Rough figures, taken from calculations and perturbed at random

## rhombohedral LaAlO3, Sr_La substitutional defect and N at a site normally held by O side by side
approximate HSE06 results
CBM-referenced depth of ε(+3/+2): 4.31 eV

## wurtzite AlN, Ge atom occupying an Al site beside C substituting for N
approximate HSE06 results
binding energy of the 0 complex: 1.06 eV

## BN, S interstitial with charge 0, zinc-blende
approximate HSE06 results
long-range migration barrier (in all three dimensions): 4.73 eV

## AlAs (space group F-43m), Ti substituting Al and migrating via a Al vacancy carrying total charge -2, zinc-blende
approximate r2SCAN results
migration barrier (in all three dimensions): 1.57 eV

## 4H-SiC, B on the Si sublattice immediately neighbouring B substituting for Si
approximate HSE06 results
binding energy (positive if they attract) (B_Si(-1) + B_Si(-1) → B_Si–B_Si(-2)): -0.43 eV

## sapphire (Al2O3), substitutional yttrium on the aluminum sublattice next to zirconium replacing an aluminum atom
approximate HSE06 results
binding energy of the complex formed via Y_Al(0) + Zr_Al(-1) → Y_Al–Zr_Al(-1): 0.9 eV

## litharge-type SnO, nearest-neighbour pair of K substituting for Sn and a single In atom replacing Sn
approximate HSE06 results
binding energy, neutral complex from neutral partners: 0.47 eV

## hafnon, HfSiO4, nearest-neighbour pair of substitutional F on the O site and Ti on the Hf sublattice
approximate HSE06 results
transition level above valence band (0/-1): 5.61 eV